Surrogate-model predictions

ML-estimated HSE06 gives the (O<sub>i</sub>–P<sub>O</sub>) defect complex in monoclinic hafnium(IV) oxide a binding energy (positive if they attract) (between neutral defects) of 3.21 eV.